These calculated values have been blurred a little, so none is exact

| Compound | Space group | Case | Theory | Remark | Result |
|---|---|---|---|---|---|
| HfO2 | Pca21 | single O vacancy in the first coordination shell of F substituting for O | approximate HSE06 | - | depth of the +2/+1 level below the CBM 2.16 eV |
| wurtzite GaN | P63mc | As_N-Ca_Ga pair | approximate HSE06 | As_N–Ca_Ga can rearrange into a lower defect | binding energy of the complex formed via As_N(0) + Ca_Ga(0) → As_N–Ca_Ga(0) 0.43 eV |
| cubic Y2O3 | Ia-3 | V_O-V_O complex | approximate HSE06 | - | (+3/+2) level measured from the valence band maximum 3.08 eV |
| 4H-SiC | - | Ge on Si's site next to Ti on Si's site | approximate HSE06 | - | binding energy (positive if they attract) (Ge_Si(0) + Ti_Si(0) → Ge_Si–Ti_Si(0)) 0.35 eV |
| alpha-Al2O3 | R-3c | N on the O sublattice adjacent to Y at a site normally held by Al | approximate HSE06 | - | energy released by the reaction N_O(0) + Y_Al(0) → N_O–Y_Al(0) -0.07 eV |
| wurtzite ZnO | - | Sn on the Zn sublattice in the first coordination shell of Sn occupying one Zn site | approximate HSE06 | at or just beyond a band edge in HSE06 | energy of the +2/0 transition above the valence band top 2.91 eV |
| w-AlN | - | Ca on Al's site next to Mg on Al's site | approximate HSE06 | - | thermodynamic -1/-2 level above the valence band 1.99 eV |